According to ML-r2SCAN with HSE06 band edges, the interface between NbH₂ and GaN (0001̄) (remark: this method failed a lab check) has a Schottky barrier to the conduction band of 1.14 eV.
At the ML-DFT (r2SCAN) level, the (010) surface of HfNb3Ru4 [Pmmm] shows a surface energy per unit area of 2.19 J/m2.
At the ML-r2SCAN+rVV10 level, bilayer Pb₃As₂Te₆ (remark: this method failed a lab check) shows an energy per unit area required to separate the layers of 0.349 J/m2.
At the ML-DFT (r2SCAN) level, K₆Zr₂Ge₄S₃O₁₂ [C2/m] (temperature: 300) shows an isotope-pure κph at T = 300 K, averaged over directions (BTE, r2SCAN) of 1.11 W/m·K.
According to ML-r2SCAN+rVV10, melt-quenched amorphous (ZnO)₀.₆(MgO)₀.₄ (remark: a learned potential made the glass) has an E-modulus of 99 GPa.
According to ML-r2SCAN+U, the ferric vanadate(110) surface [C222₁] has a surface energy per unit area of 0.57 J/m2.
According to ML-r2SCAN+rVV10 with HSE06 band edges, an Ag (110) (Fm3̄m) contact on GaN (110) (F4̄3m) (remark: this method failed a lab check) has a Schottky barrier to the conduction band of 0.99 eV.
According to ML-r2SCAN with HSE06's shift, melt-quenched amorphous (Al₂O₃)₀.₆₄(Na₂O)₀.₃₆ (remark: a learned potential made the glass; this method failed a lab check) has an estimated Tauc gap of 4.95 eV.
According to ML-r2SCAN+rVV10, Sr2NBr [R-3m] has a bulk modulus K of 51.8 GPa.
According to ML-DFT (r2SCAN), the NbW₄Mo(100) surface [C2/m] has a surface energy per unit area of 3.49 J/m2.
At the ML-DFT (PBEsol) level, MgPdBi₂ [Pm] shows a rigidity modulus of 16.1 GPa.
According to ML-r2SCAN+rVV10 with HSE06 band edges, ML MoTe₂ supported on NbS₂ (remark: this method failed a lab check) has a Schottky barrier to the conduction band of 1.41 eV.